# A fitted model's guesses for possibly hypothetical materials

## Ni$_{15}$Cu$_{6}$AlHf$_{6}$Tb in C222
ML-r2SCAN results
intraband plasma frequency: 3.0 eV

## crystalline Si$_{3}$YN$_{4}$–HfO$_{2}$ interface, interfacial oxygen 7 nm⁻²
ML-r2SCAN results
remark: a learned potential made the glass; this method failed a lab check
Φ$_{m}$,eff: 4.3 eV

## C13H19ClO4 in P21, (001) surface
ML-r2SCAN results
valence band maximum below the vacuum level: 5.6 eV

## orthorhombic ScAlO$_{3}$(001) on tetragonal Ba$_{2}$CaWO$_{6}$(112)
ML-r2SCAN+rVV10 with HSE06 band edges results
valence band offset (ScAlO$_{3}$ relative to Ba$_{2}$CaWO$_{6}$): 0.2 eV

## VB2 on AlGaN2(10-10)
ML-r2SCAN with HSE06 band edges results
remark: this method failed a lab check
Schottky barrier to the conduction band: 1.7 eV

## C$_{12}$H$_{11}$CdN$_{9}$O$_{3}$ in Cm
ML-r2SCAN+rVV10 results
shear modulus: 7 GPa

## C14H13AgN2O10 in P-1
ML-HSE06 results
predicted E$_{gap}$: 3.1 eV

## monolayer ZrS3 on As(01-12)
ML-r2SCAN+rVV10 results
unrelaxed W$_{sep}$: 0.3 J m⁻²

## TiGeO$_{4}$ in P$\bar{4}$2$_{1}$c
ML-r2SCAN results
κ$_{L}$ (avg., isotopically pure, 300 K, r2SCAN-BTE): 15 W/m-K

## monoclinic tungsten trioxide-type WO$_{3}$($\bar{1}$01) covered by AgMg(110)
ML-r2SCAN+rVV10 results
remark: this method failed a lab check
work of separation: 1.4 J m⁻²

## Ni$_{2}$Tm$_{2}$Ge$_{3}$ in Cmcm
ML-r2SCAN results
E$_{form}$: -0.8 eV per atom

## Al$_{4}$GeC$_{4}$(10$\bar{1}$0) surface in P6$_{3}$mc, from the bulk band edges
ML-r2SCAN results
valence band maximum below the vacuum level: 4.5 eV

## amorphous Mg47Al29S24 oxide
ML-HSE06 results
remark: a learned potential made the glass
predicted energy gap including band tails: 5.3 eV

## WMoO6 in P-6
ML-r2SCAN+rVV10 results
predicted E$_{gap}$: 2.4 eV

## ScB2 on AlAs(001)
ML-r2SCAN with HSE06 band edges results
remark: this method failed a lab check
Schottky barrier to the conduction band: 0.7 eV

## Li4Fe3CrO8 in Pmma
ML-r2SCAN+U and HSE06 results
ε$_{∞}$: 4.5

## trigonal HfTe$_{2}$(0001) covered by CuAu-type NbIr(110)
ML-r2SCAN+rVV10 with HSE06 band edges results
remark: this method failed a lab check
Schottky barrier to the conduction band: 0.2 eV

## SrMg3Pd2 in P6/mmm
ML-r2SCAN results
bulk modulus B: 56 GPa

## W$_{3}$Sc$_{2}$Mg$_{3}$Ba$_{3}$O$_{18}$ in R$\bar{3}$m
ML-r2SCAN results
remark: without LO-TO splitting
highest Γ-point phonon frequency: 869 1/cm

## monolayer BiOCl on VTe2
ML-r2SCAN+rVV10 with HSE06 band edges results
remark: this method failed a lab check
Schottky barrier to the conduction band: 0.2 eV

## Fm-3m Au(110) on Pnma Na2S5(011), fit 3
ML-r2SCAN+rVV10 with HSE06 band edges results
remark: this method failed a lab check
Schottky barrier to the conduction band: 1.5 eV

## InAs/In$_{0.75}$Al$_{0.25}$As$_{0.5}$P$_{0.5}$ interface (substrate: GaAs(001))
ML-HSE06+SOC results
remark: this method failed a lab check
valence band offset (InAs relative to In$_{0.75}$Al$_{0.25}$As$_{0.5}$P$_{0.5}$): 0.5 eV

## Cu$_{6}$Zn$_{2}$Si$_{9}$Ge$_{3}$O$_{32}$ in Pmn2$_{1}$
ML-r2SCAN, with HSE06's ε∞ results
static dielectric constant: 5.4

## In$_{3}$Ti–ZrO$_{2}$ interface
ML-r2SCAN results
remark: a learned potential made the glass
rigid work of separation: 1.1 J m⁻²

## Cu2AsO4 in I4/mmm
ML-r2SCAN results
remark: without LO-TO splitting
highest Γ-point phonon frequency: 739 1/cm

## Nb$_{4}$Tl$_{2}$O$_{11}$ in C2/c
ML-r2SCAN results
remark: without LO-TO splitting
highest Γ-point phonon frequency: 919 1/cm

## AgNaPo in P4/nmm
ML-r2SCAN results
valence-band hole effective mass: 0.4 m0

## BiAsO$_{3}$ in R3c
ML-PBEsol results
shear modulus: 14 GPa

## KLi2TaS4 in Ama2
ML-r2SCAN+rVV10 results
valence-band hole effective mass: 1.6 m0

## CS$_{2}$ in P$\bar{3}$m1, neutral sulfur vacancy defect (VS), S-rich
ML-r2SCAN results
formation enthalpy: 0.4 eV

## Ni(100)/monolayer HfS$_{2}$
ML-r2SCAN+rVV10 results
unrelaxed W$_{sep}$: 1.8 J m⁻²

## Ta5Si3 on InGaP2(001)
ML-r2SCAN results
γ$_{int}$: 0.9 J m⁻²